Machine-learning estimates, not calculations

compound, functional, remark, ideal work of separation [J m⁻²]
P63/mmc Co(10-11) on Fm-3m Ir(111), ML-r²SCAN+rVV10, -, 4.91
film of Nb3Au(100) on TmIn3(100), ML-r²SCAN+rVV10, -, 2.95
film of BaO(100) on AgI(110), ML-r²SCAN+rVV10, -, 0.48
film of AuZn(110) on MgGeN2(010), ML-r²SCAN+rVV10, this method failed a lab check: work of separation, 1.81
P63/mmc Ti3SiC2(0001) on C2/m ZnV2O6(10-1), ML-r²SCAN+rVV10, this method failed a lab check: work of separation, 4.59
I-42d CuBS2(110) on Fm-3m Li2O(111), ML-r²SCAN+rVV10, -, 0.31
film of ZrH2(101) on IrGe(011), ML-r²SCAN+rVV10, -, 2.71
C2/c Cu6Sn5(001) on Fm-3m Ni(111), ML-r²SCAN+rVV10, -, 2.92
film of Ni3N(0001) on YbHg(111), ML-r²SCAN+rVV10, -, 2.91
film of cubic ZnS(111)A on Ge2Sb2Te5(0001), ML-r²SCAN+rVV10, -, 0.26
film of Ti5Se4(110) on SrBr2(100), ML-r²SCAN+rVV10, this method failed a lab check: work of separation, 0.54
film of VN(100) on NbAs(101), ML-r²SCAN+rVV10, -, 1.51
P6422 TaSi2(0001) on P63/mmc Zr(10-10), ML-r²SCAN+rVV10, -, 4.08
film of ScAl3(100) on TaRu(110), ML-r²SCAN+rVV10, -, 3.93
Fd-3m LaMg2(111) on Fd-3m YIr2(111), ML-r²SCAN+rVV10, -, 3.24
film of Te3SeO8(001) on rhombohedral BaTiO3(11-20), ML-r²SCAN+rVV10, -, 0.5